Estimated by a model fitted to DFT

MgO in Fm3̄m, nearest-neighbor V_Mg–Crᵢ pair by ML-hybrid DFT (HSE06) → binding energy (positive if they attract) (v_Mg(-2) + Cr_i(+3) → v_Mg–Cr_i(+1)) 4.23 eV